NbPt$_{2}$ on top of SiGe(001)
functional: ML-r2SCAN with HSE06 band edges
remark: this method failed a lab check
electron barrier height: 0.77 eV

cadmium titanium selenide Cd$_{14}$TiSe$_{16}$ in P-42m, (110) slab, from the bulk band edges
functional: ML-HSE06
ionization energy: 6.32 eV

hafnium titanium nitride HfTi$_{2}$N$_{3}$ in Immm, (010) slab
functional: ML-r2SCAN
surface energy γ: 1.53 J/m^2

GaLaSeSO in Pm
functional: ML-HSE06
effective mass of holes: 0.82 mₑ